Estimated by a model fitted to DFT

BaAl₂O₄ (0001)/MgAl₂Se₄ (0001); estimated r2SCAN+rVV10; work of separation (WoS) 0.3 J/m²
interface between Ce (001) and Mo-terminated Mo₃Si (110); estimated r2SCAN+rVV10 (remark: this method has passed no lab check, and failed one on pairs that react); interfacial cleavage energy 3.86 J/m²
Y₂BiO₂ (103)/HfC (100); estimated r2SCAN+rVV10; work of separation (WoS) 1.49 J/m²
Ti₂AlC (0001)/IrGe (011); estimated r2SCAN+rVV10; work of separation (WoS) 4.37 J/m²
Tl (0001)/GdAlO₃ (110); estimated r2SCAN+rVV10 (remark: this method failed a lab check: work of separation); work of separation (WoS) 0.4 J/m²
I41md NbAs(001) on P-3m1 Ta2C(10-10); estimated r2SCAN+rVV10; work of separation (WoS) 5.55 J/m²
R-3m PdCoO2(0001) on R-3m RbPrSe2(0001); estimated r2SCAN+rVV10 (remark: this method failed a lab check: work of separation); work of separation (WoS) 1.14 J/m²
PaAs (100)/Ba₃V₂O₈ (0001); estimated r2SCAN+rVV10 (remark: this method failed a lab check: work of separation); work of separation (WoS) 0.7 J/m²
HfTe₂ (0001)/Nb (100); estimated r2SCAN+rVV10; work of separation (WoS) 1.79 J/m²
FeRh (110)/CaSe (100); estimated r2SCAN+rVV10 (remark: this method failed a lab check: work of separation); work of separation (WoS) 1.41 J/m²
Im-3m Ta(111) on Fd-3m LuIr2(111); estimated r2SCAN+rVV10; work of separation (WoS) 5.32 J/m²
P-3m1 SiTe2(0001) on Cmcm ZrSi2(010); estimated r2SCAN+rVV10; work of separation (WoS) 2.15 J/m²
KAs (001)/MgSe₂ (100); estimated r2SCAN+rVV10; work of separation (WoS) 0.51 J/m²
Sc₅Si₃ (101̄0)/BaF₂ (111); estimated r2SCAN+rVV10 (remark: this method failed a lab check: work of separation); work of separation (WoS) 1.09 J/m²
WC (101̄0)/AlP (110); estimated r2SCAN+rVV10 (remark: this method failed a lab check: work of separation); work of separation (WoS) 2.05 J/m²
Th (100)/Sm (0001); estimated r2SCAN+rVV10; work of separation (WoS) 2.11 J/m²
Hf₂Si (001)/PdSb₂ (100); estimated r2SCAN+rVV10; work of separation (WoS) 3.45 J/m²
Ba₂HfS₄ (110)/rhombohedral MoS₂ (0001); estimated r2SCAN+rVV10; work of separation (WoS) 0.22 J/m²
TiIr₃ (111)/Zn (0001); estimated r2SCAN+rVV10; work of separation (WoS) 3.25 J/m²
W₂C (010)/CaI₂ (0001); estimated r2SCAN+rVV10 (remark: this method failed a lab check: work of separation); work of separation (WoS) 0.48 J/m²
P6/mmm ZrB2(10-11) on P-3m1 Ni2In3(0001); estimated r2SCAN+rVV10; work of separation (WoS) 2.1 J/m²
PtAl (110)/Ca₃AsN (100); estimated r2SCAN+rVV10 (remark: this method failed a lab check: work of separation); work of separation (WoS) 2.34 J/m²
HfB₂ (101̄1)/Ba₂ZnO₃ (001); estimated r2SCAN+rVV10 (remark: this method failed a lab check: work of separation); work of separation (WoS) 1.53 J/m²
P213 CoSi(100) on Fd-3m TiW(100) [bcc (100)]; estimated r2SCAN+rVV10; work of separation (WoS) 4.64 J/m²